Surrogate-model predictions

crystal	functional	remark	work of separation [J/m²]
P4/nmm ZrSiS(001) on F-43m BeS(100)	estimated r2SCAN+rVV10	this method failed a lab check: work of separation	0.75
B2 NdZn(100)/cubic RuSe<sub>2</sub>(100) junction	estimated r2SCAN+rVV10	this method failed a lab check: work of separation	2.98
Fm-3m ScSe(100) on Pm-3n Cr3Si(100)	estimated r2SCAN+rVV10	-	2.07
P-Ti<sub>3</sub>AlC(100)/tetragonal WSi<sub>2</sub>(001) junction	estimated r2SCAN+rVV10	-	3.65
Sr(111) on MgF2(101) (rutile structure)	estimated r2SCAN+rVV10	this method failed a lab check: a work of adhesion's change between two substrates	0.52
monoclinic BaBiO<sub>3</sub>(010)/cubic InAs(110) junction	estimated r2SCAN+rVV10	-	1.16
cubic HfC(100)/B2 TbZn(110) junction	estimated r2SCAN+rVV10	-	2.25
R-3m Y2C(0001) on P4/mmm FePd(101)	estimated r2SCAN+rVV10	-	3.27